{"formula": "AuAg2Al14Eu3Ba4", "sg": "No. 115", "case": "(113) slab", "xc": "ML-r²SCAN", "work function φ [eV]": 3.27}
{"formula": "TiCr2Ge", "sg": "P4/mmm", "case": "(111) surface", "xc": "ML-r²SCAN", "work function φ [eV]": 4.35}